Estimates, from a fitted model

For each compound: ML-estimated hardness [HV]; ML-estimated bulk modulus [GPa]; ML-estimated formation enthalpy [eV/at.]; ML-estimated melting point [K]; ML-estimated θ_D [K]
Co₀.₆₈Fe₀.₃₂Sn (P6/mmm): 722 125 -0.10 1200 330
YZr₂Se: 433 86 -1.03 2000 270
LiBrO3: 261 30.4 -0.74 570 320
Nd₂Fe₂PbO₈: 837 159 -2.39 1700 400
Cs₉TbTe₆: 58 13.0 -1.29 1100 100
PrSi6: 802 91 -0.20 1300 450
EuSmTlS₃: 180 45.4 -1.90 1500 210
Cd₂CuB₂Ir₅: 767 225 -0.15 1600 280
Zr3Se8Sn: 191 38.0 -1.22 1400 210
Pt0.96As0.04: 105 279 0.03 1800 220
CdBe2: 480 90 0.09 1200 480
Nb₀.₇₄₈₈Ti₀.₀₈₃₂B₂: 2898 266 -0.73 3100 880
NdNiTe4: 243 48.7 -0.79 1300 190
Co₂Si₄W (Immm): 1194 202 -0.36 1700 490
Nb₃B₁.₉₂Si₀.₀₈: 2294 251 -0.67 2900 620
Cs₁.₉Rb₀.₁Be₄B₄O₁₁: 813 51 -2.79 1400 430
CrCuTbCoNi: 418 111 -0.18 1200 290
Cs2Sc2S5: 227 34.7 -1.82 1400 230
As₁.₃₇Sb₀.₄₄Mg₀.₁₁Pt (Pa3̄): 848 170 -0.55 1400 310
Au₀.₄Mn₀.₄Re₀.₀₁Cr₀.₁₉: 296 118 -0.14 1500 270
Ni5Au3: 238 177 0.01 1400 270
Ge₀.₆Ta₁.₄N₀.₈₆: 727 264 -0.80 2200 360
In₀.₇₆₃₂Sn₀.₁₉₀₈Mo₀.₉₄₈Si₁.₀₉₈: 606 136 -0.22 1600 380
Y₂.₉₉Nd₀.₀₁Ga₅O₁₂ (Ia3̄d): 1514 176 -2.93 2100 580